Estimated by a model fitted to DFT

With estimated HSE06, we obtain for Be on Hf's site next to interstitial Na in HfZrO4 [Pc] (an ordered alloy) a binding energy of the complex formed via Be_Hf(+1) + Na_i(+1) → Be_Hf–Na_i(+2) of 0.94 eV. With ML-estimated HSE06, we obtain for one Li atom in an interstitial position adjacent to Zr at a site normally held by Zn in zinc-blende ZnSe [F-43m] a binding energy with pair and constituents neutral of 0.22 eV. With ML-HSE06, we obtain for C on Ga's site next to Si on Ga's site in zinc-blende GaAs a reaction energy gain for C_Ga(+1) + Si_Ga(+1) → C_Ga–Si_Ga(+2) of -0.2 eV. Calculations on a complex of As substituting for O and a Cu_i interstitial in α-Al2O3 with estimated HSE06 yield a defect-pair binding energy for As_O(+2) + Cu_i(+2) → As_O–Cu_i(+4) of -0.53 eV. Calculations on a complex of the Zn_Si substitutional defect and Y on the Si sublattice at nearest-neighbour separation in beta-Si3N4 [P63/m] with ML-estimated HSE06 yield a binding energy (positive if they attract) (Y_Si(-1) + Zn_Si(-2) → Y_Si–Zn_Si(-3)) of -1.16 eV. Calculations on a complex of Sn on the Ga sublattice and the Y_Ga substitutional defect at nearest-neighbour separation in wurtzite GaN with estimated HSE06 yield a binding energy of the complex formed via Sn_Ga(+1) + Y_Ga(0) → Sn_Ga–Y_Ga(+1) of -0.03 eV. With ML-HSE06, we obtain for Ta occupying one W site paired with a single Ta atom replacing W at nearest-neighbour distance in bulk 2H-WSe2 a binding energy at E_F = mid-gap of -0.56 eV. Calculations on Ni substituting for B as a nearest neighbour of one Mg atom in place of a host B atom in bulk hexagonal BN with ML-predicted HSE06 yield a binding energy (attraction positive) for Mg_B(+1) + Ni_B(0) → Mg_B–Ni_B(+1) of 1.6 eV.